Surrogate-model predictions

Calculations on the TiN(100)/Rb$_{2}$CaH$_{4}$(001) interface with surrogate r2SCAN+rVV10 (remark: this method failed a lab check: work of separation) yield a work of separation of 0.4 J/m². Calculations on a film of V(110) on B-ended ScB$_{2}$(0001) (aluminium diboride type) with surrogate r2SCAN+rVV10 (remark: this method has passed no lab check, and failed one on pairs that react) yield a work of separation of 6.99 J/m². With surrogate r2SCAN+rVV10, we obtain for the SrTl(110)/NaErS$_{2}$(10$\bar{1}$4) interface (remark: this method failed a lab check: work of separation) a work of separation of 0.91 J/m². With surrogate r2SCAN+rVV10, we obtain for the LaCd(110)/ZrTe(11$\bar{2}$0) interface a work of separation of 1.57 J/m². With surrogate r2SCAN+rVV10, we obtain for the Mo$_{2}$GaC(10$\bar{1}$2)/NiS(11$\bar{2}$0) interface a work of separation of 2.08 J/m². Calculations on the YZn(110)/RuAl(100) interface with surrogate r2SCAN+rVV10 yield a work of separation of 4.97 J/m². With surrogate r2SCAN+rVV10, we obtain for the CoAsS(100)/cubic ZnS(100) interface a work of separation of 0.74 J/m². Calculations on R-3m NaTlO2(10-14) on P42/mmc PtS(101) with surrogate r2SCAN+rVV10 yield a work of separation of 1.09 J/m².